Surrogate-model predictions

With ML-predicted HSE, we obtain for Si on Hf's site next to interstitial C in HfO2 [Pca21] a binding energy of the complex for Si_Hf⁰ + Cᵢ⁰ ⇌ (Si_Hf-Cᵢ)⁰ (energy cost of separating the pair) of 2.05 eV.
With ML-predicted HSE, we obtain for the Clᵢ–Sc_C complex in 4H-CSi a binding energy of the complex for Sc_C⁺² + Clᵢ⁺¹ ⇌ (Sc_C-Clᵢ)⁺³ (energy cost of separating the pair) of 0.45 eV.
Calculations on the N_O–Li_Al complex in sapphire (Al₂O₃) with surrogate HSE yield a binding energy of the complex for Li_Al⁰ + N_O⁺² ⇌ (Li_Al-N_O)⁺² (energy cost of separating the pair) of 3.73 eV.